# Predictions of a model fitted to DFT (not simulated directly)

monolayer SnSe on RhTe2 by ML-r²SCAN+rVV10 with HSE06 band edges (remark: this method failed a lab check) -> electron Schottky barrier 1.31 eV
Gd3TmMg4Cu4As8 (space group P3m1) by ML-r²SCAN, without spin-orbit coupling, averaged at 300 K, over all directions -> direction-averaged hole mass 0.316 mₑ
bilayer Sr2CoO2Br2 by ML-r²SCAN+rVV10 (remark: this method failed a lab check) -> interfacial work of separation 0.334 J m⁻²
Cr3Ir20Ge6 (space group Fm-3m), Ir and Cr on each other's sites, charge: 0 by ML-r2SCAN -> antisite pair formation energy (nearby sites) 0.47 eV
Ba14BP15H50 (space group P-1) by ML-r2SCAN -> electronic part of the relative permittivity at the r²SCAN level 3.99
Y3SnSe2 (space group P-3m1), tin diffusion via vacancies, path: the easiest by ML-r²SCAN on a learned potential's paths -> diffusion barrier 1.79 eV
Au on top of GaSb(001) by ML-r2SCAN -> interfacial energy γ 0.31 J m⁻²
GaSi3C3N (space group R3m) by ML-r2SCAN -> effective mass of holes 0.80 mₑ